According to ML-r2SCAN+rVV10, amorphous Hf86Zr14 oxynitride with 43% N (remark: a learned potential made the glass) has a density of 9.43 g/cm³.
At the ML-r2SCAN meta-GGA level, Li9In2Ag9S12 (P2/c) shows a shear modulus of 17.9 GPa.
At the ML-r2SCAN with HSE06 band edges level, InAlAs<sub>2</sub> (110) contacted by Ti<sub>2</sub>Ga (remark: this method failed a lab check) shows an electron barrier of 0.35 eV.
According to ML-r2SCAN meta-GGA, the (10-14) surface of HgAl2S2 (R-3m) has a surface energy of 0.33 J/m².
According to ML-r2SCAN+U, Cr2 Mn1 Ni1 O8 V2 (I4<sub>1</sub>/a) has an energy of formation of -2.22 eV per atom.
According to ML-r2SCAN and r2SCAN+rVV10, the vanadium chloride VCl<sub>4</sub> (C2/m) has a static permittivity of 7.4.
At the ML-r2SCAN+D4 level, As1 Ge2 Sb3 (C2/m) shows a mean lattice thermal conductivity with one isotope of each element at 300 K by the Boltzmann equation in r2SCAN of 6.6 W/(m K).
At the ML-r2SCAN meta-GGA level, Ga<sub>2</sub>AsSb (110) contacted by RhSi shows an interface energy of 0.95 J/m².